ML-r2SCAN predicts that the Ba-Ni-Pt compound Ba2Ni2Pt (Immm) has a σ_abs/V for a small spherical nanoparticle in water at λ = 700–1350 nm of 5.7 μm²/μm³.
ML-r2SCAN predicts that the Sr-Sc-Zn compound Sr3ScZn4 (P4/mmm) has a σ_abs/V for a small spherical nanoparticle in water at λ = 700–1350 nm of 7.3 μm²/μm³.
ML-r2SCAN predicts that the Nb-Ru-Cd compound Nb2Ru3Cd (P-3m1) has a σ_abs/V for a small spherical nanoparticle in water at λ = 700–1350 nm of 2.5 μm²/μm³.
ML-r2SCAN gives Y3V7Cu5Rh14C10 (Imm2) a σ_abs/V for a small spherical nanoparticle in water at λ = 700–1350 nm of 3.8 μm²/μm³.
ML-r2SCAN gives Ca2CuPd3Si4 (P-4m2) a σ_abs/V for a small spherical nanoparticle in water at λ = 700–1350 nm of 4.3 μm²/μm³.
ML-r2SCAN gives the Nb-V-Rh compound NbVRh6 (P4/mmm) a σ_abs/V for a small spherical nanoparticle in water at λ = 700–1350 nm of 2.1 μm²/μm³.
ML-r2SCAN gives the Be-Hf-Zr-Au compound BeHf2ZrAu4 (Imma) a σ_abs/V for a small spherical nanoparticle in water at λ = 700–1350 nm of 6.1 μm²/μm³.
ML-r2SCAN predicts that the Ca-Y-Al-Au compound CaYAlAu (Amm2) has a σ_abs/V for a small spherical nanoparticle in water at λ = 700–1350 nm of 5.7 μm²/μm³.
ML-r2SCAN predicts that La14MnCu11P28Se21 (R3m) has a σ_abs/V for a small spherical nanoparticle in water at λ = 700–1350 nm of 2.7 μm²/μm³.
ML-r2SCAN predicts that the Ba-Cu-Al-Ga compound Ba2CuAl4Ga3 (P-4m2) has a σ_abs/V for a small spherical nanoparticle in water at λ = 700–1350 nm of 5.7 μm²/μm³.
ML-r2SCAN gives the Sc-Pt-Pd compound Sc6PtPd (Pm-3) a σ_abs/V for a small spherical nanoparticle in water at λ = 700–1350 nm of 5.0 μm²/μm³.
ML-r2SCAN predicts that the Zr-Au-Al compound ZrAu6Al (C2/m) has a σ_abs/V for a small spherical nanoparticle in water at λ = 700–1350 nm of 3.6 μm²/μm³.
ML-r2SCAN gives Ba9Sr9CaZr2 (I-4m2) a σ_abs/V for a small spherical nanoparticle in water at λ = 700–1350 nm of 8.1 μm²/μm³.
ML-r2SCAN gives Sr2YZn4In6Co3Ir (P-4m2) a σ_abs/V for a small spherical nanoparticle in water at λ = 700–1350 nm of 4.6 μm²/μm³.
ML-r2SCAN predicts that Cu2ZnPO6 (I4/m) has a σ_abs/V for a small spherical nanoparticle in water at λ = 700–1350 nm of 9 μm²/μm³.
ML-r2SCAN predicts that the Ba-Ni-Ag compound Ba3Ni2Ag3 (C2/m) has a σ_abs/V for a small spherical nanoparticle in water at λ = 700–1350 nm of 7.6 μm²/μm³.
ML-r2SCAN gives the Sr-Ga-Ir compound Sr3Ga8Ir (R-3m) a σ_abs/V for a small spherical nanoparticle in water at λ = 700–1350 nm of 4.3 μm²/μm³.
ML-r2SCAN gives the Pr-Pt-Ga compound PrPt3Ga2 (P6/mmm) a σ_abs/V for a small spherical nanoparticle in water at λ = 700–1350 nm of 4.6 μm²/μm³.
ML-r2SCAN predicts that Sc14Al4Bi3 (I4/mmm) has a σ_abs/V for a small spherical nanoparticle in water at λ = 700–1350 nm of 5.6 μm²/μm³.
ML-r2SCAN gives the Ti-Nb-Mn compound Ti3Nb2Mn5 (R-3m) a σ_abs/V for a small spherical nanoparticle in water at λ = 700–1350 nm of 4.3 μm²/μm³.
ML-r2SCAN predicts that Y3In2CuB3Rh6 (Immm) has a σ_abs/V for a small spherical nanoparticle in water at λ = 700–1350 nm of 5.3 μm²/μm³.
ML-r2SCAN predicts that Sr3Ru4Ga4 (I-43m) has a σ_abs/V for a small spherical nanoparticle in water at λ = 700–1350 nm of 4.8 μm²/μm³.
ML-r2SCAN gives the La-Mg-Ag-Sn compound LaMg2Ag2Sn2 (Cc) a σ_abs/V for a small spherical nanoparticle in water at λ = 700–1350 nm of 4.8 μm²/μm³.
ML-r²SCAN+rVV10 predicts that Th4PdTe2Se (P2/m) has a σ_abs/V for a small spherical nanoparticle in water at λ = 700–1350 nm of 9 μm²/μm³.